Values estimated by a neural network for possibly hypothetical materials (not first-principles results)

1. a-Sn<sub>0.76</sub>B<sub>0.24</sub>O<sub>1.689</sub>N<sub>0.127</sub>: ML-r²SCAN+rVV10 (remark: a learned potential made the glass) density ρ 5.85 g/cm^3
2. Ge<sub>2</sub>CaCuSb<sub>2</sub>F<sub>14</sub> (space group C2/c, monoclinic): ML-r2SCAN meta-GGA formation energy per atom -2.52 eV/atom